P63/mmc AuSn(10-10) on R3m BaTiO3(11-20); ML-r2SCAN+rVV10 with HSE06 band edges (remark: this method failed a lab check); n-type Schottky barrier: 0.25 eV
LaBi (100) (Fm-3m)/ZnCr2O4 (100) (Fd-3m) interface; ML-r2SCAN+rVV10 with HSE06 band edges (remark: this method failed a lab check); n-type Schottky barrier: 1.76 eV
TaC (100) (Fm-3m)/Ba2ZnO3 (001) (C2/c) interface; ML-r2SCAN+rVV10 with HSE06 band edges (remark: this method failed a lab check); n-type Schottky barrier: 1.05 eV
ScSb (100) (Fm-3m)/BaTe2 (112) (I4/mcm) interface; ML-r2SCAN+rVV10 with HSE06 band edges (remark: this method failed a lab check); n-type Schottky barrier: 0.74 eV
Fm-3m Ir(110) on P-3m1 Ba5Nb4O15(0001); ML-r2SCAN+rVV10 with HSE06 band edges (remark: this method failed a lab check); n-type Schottky barrier: 0.34 eV
Pm-3m NdCd(100) on F-43m GaN(100); ML-r2SCAN+rVV10 with HSE06 band edges (remark: this method failed a lab check; 4f levels left out); n-type Schottky barrier: 0.89 eV
RuAl (100) (Pm-3m)/InGaO3 (0001) (P6_3/mmc) interface, fit 2; ML-r2SCAN+rVV10 with HSE06 band edges (remark: this method failed a lab check); n-type Schottky barrier: 0.27 eV
TiIr3 (100) (Pm-3m)/HfO2 (001) (P4_2/nmc) interface; ML-r2SCAN+rVV10 with HSE06 band edges (remark: this method failed a lab check); n-type Schottky barrier: 1.91 eV
Nb5Te4 (100) (I4/m)/BiI3 (0001) (R-3) interface; ML-r2SCAN+rVV10 with HSE06 band edges (remark: this method failed a lab check); n-type Schottky barrier: -0.21 eV
P-6m2 MoC(10-10) on Fdd2 Ag2O3(010); ML-r2SCAN+rVV10 with HSE06 band edges (remark: this method failed a lab check); n-type Schottky barrier: 0.38 eV
NbGe2 (10-10) (P6_222)/Mg2Si (110) (Fm-3m) interface; ML-r2SCAN+rVV10 with HSE06 band edges (remark: this method failed a lab check); n-type Schottky barrier: 0.13 eV
Ir2P (100) (Fm-3m)/SrTiO3 (100) (Pm-3m) interface; ML-r2SCAN+rVV10 with HSE06 band edges (remark: this method failed a lab check); n-type Schottky barrier: 0.70 eV
Pd3B (001) (Pnma)/SrTe (100) (Fm-3m) interface; ML-r2SCAN+rVV10 with HSE06 band edges (remark: this method failed a lab check); n-type Schottky barrier: 0.90 eV
LaSn3 (100) (Pm-3m)/NiO (100) (Fm-3m) interface; ML-r2SCAN+rVV10 with HSE06 band edges (remark: this method failed a lab check); n-type Schottky barrier: 2.34 eV
V2AlC (10-10) (P6_3/mmc)/HfO2 (111) (Fm-3m) interface; ML-r2SCAN+rVV10 with HSE06 band edges (remark: this method failed a lab check); n-type Schottky barrier: 1.27 eV
Hf (0001) (P6_3/mmc)/CrN (100) (Fm-3m) interface; ML-r2SCAN+rVV10 with HSE06 band edges (remark: this method failed a lab check); n-type Schottky barrier: 0.37 eV
Mo2B (001) (I4/mcm)/FeP2 (010) (Pnnm) interface; ML-r2SCAN+rVV10 with HSE06 band edges (remark: this method failed a lab check); n-type Schottky barrier: 0.28 eV
P4/mbm YB4(100) on Pm-3m BaSnO3(100); ML-r2SCAN+rVV10 with HSE06 band edges (remark: this method failed a lab check); n-type Schottky barrier: -0.58 eV
NbIr3 (110) (Pm-3m)/GaP (100) (F-43m) interface; ML-r2SCAN+rVV10 with HSE06 band edges (remark: this method failed a lab check); n-type Schottky barrier: 1.48 eV
Fm-3m CoSi2(111) on F-43m ScPtSb(110); ML-r2SCAN+rVV10 with HSE06 band edges (remark: this method failed a lab check); n-type Schottky barrier: 0.76 eV
TiSe (10-10) (P6_3/mmc)/ZrGeO4 (112) (I4_1/a) interface; ML-r2SCAN+rVV10 with HSE06 band edges (remark: this method failed a lab check); n-type Schottky barrier: 1.46 eV
TiSi2 (010) (Cmcm)/HfS2 (0001) (P-3m1) interface; ML-r2SCAN+rVV10 with HSE06 band edges (remark: this method failed a lab check); n-type Schottky barrier: 0.21 eV
Co2FeGa (110) (Fm-3m)/YScO3 (001) (Pnma) interface; ML-r2SCAN+rVV10 with HSE06 band edges (remark: this method failed a lab check); n-type Schottky barrier: 2.97 eV
CoGe (100) (C2/m)/KNdTe2 (10-14) (R-3m) interface; ML-r2SCAN+rVV10 with HSE06 band edges (remark: this method failed a lab check; 4f levels left out); n-type Schottky barrier: 0.67 eV
Pm-3m RuAl(100) on R3m KBrO3(11-20); ML-r2SCAN+rVV10 with HSE06 band edges (remark: this method failed a lab check); n-type Schottky barrier: 1.69 eV
Pm-3m BaNbO3(110) on P-4m2 InGaAs2(100) [zincblende (110)]; ML-r2SCAN+rVV10 with HSE06 band edges (remark: this method failed a lab check); n-type Schottky barrier: -0.09 eV
P63/mmc Os(10-10) on Pnma BaSi2O5(100); ML-r2SCAN+rVV10 with HSE06 band edges (remark: this method failed a lab check); n-type Schottky barrier: 2.31 eV
Fd-3m PrPt2(110) on I-43m Ca4Al6O13(100); ML-r2SCAN+rVV10 with HSE06 band edges (remark: this method failed a lab check; 4f levels left out); n-type Schottky barrier: 0.83 eV
Cu2GeTe3 (101) (Imm2)/InTaO4 (110) (P2/c) interface; ML-r2SCAN+rVV10 with HSE06 band edges (remark: this method failed a lab check); n-type Schottky barrier: 1.91 eV
P63/mmc Pt2B(0001) on P-3m1 MgI2(01-11); ML-r2SCAN+rVV10 with HSE06 band edges (remark: this method failed a lab check); n-type Schottky barrier: 2.00 eV
Cu2SnTe3 (101) (Imm2)/CaO (100) (Fm-3m) interface; ML-r2SCAN+rVV10 with HSE06 band edges (remark: this method failed a lab check); n-type Schottky barrier: 2.91 eV
Fddd TiGe2(010) on F-43m InAs(110); ML-r2SCAN+rVV10 with HSE06 band edges (remark: this method failed a lab check); n-type Schottky barrier: -0.40 eV